ML-r²SCAN gives SrCoCu₃ [Pm3̄m] an estimated VBM–CBM gap of 0.00 eV.
ML-HSE predicts that K₂La₂Ti₃O₁₀ [I4/mmm] has an estimated VBM–CBM gap of 3.55 eV.
ML-r²SCAN+U gives Ca3In4V6O24 [P-1] a G of 38.1 GPa.
ML-r²SCAN predicts that TiO(SeO₄) [C2/c] has a ΔH_f of -1.74 eV per atom.
ML-r²SCAN+rVV10 predicts that CsNa2Ca3Dy3Te6S3 [P-1] (at 300 K) has an isotopically pure lattice thermal conductivity of 1.41 W/(m K).
ML-r²SCAN predicts that La₅CuIn₄ [P4/mmm] has a bulk elastic modulus of 50.0 GPa.
ML-r²SCAN and r²SCAN+rVV10 predicts that MgBr2 [Ibam] has a total (electronic + ionic) dielectric constant of 4.67.
ML-r²SCAN with HSE06's shift gives non-crystalline CaO-GeO₂ (46 mol% GeO₂, balance CaO) (remark: a learned potential made the glass; this method failed a lab check) an estimated E_g (Tauc) of 4.61 eV.
ML-r²SCAN predicts that Mn₂Ni₆Sb [C2/m] has a bulk elastic modulus of 168 GPa.
ML-r²SCAN predicts that Ba₂Cu(OFr)₆ [P2₁/c] has a ΔH_f of -1.52 eV per atom.
ML-r²SCAN predicts that Sc₂Ti₃Ni₄ZnSn₅ [Imm2] has an optical dielectric constant calculated with r2SCAN of 22.6.
ML-r²SCAN predicts that non-crystalline Sn₀.₄Zn₀.₃₇In₀.₂₃O₁.₅₁₅ (remark: a learned potential made the glass) has a static relative permittivity ε_r of 15.0.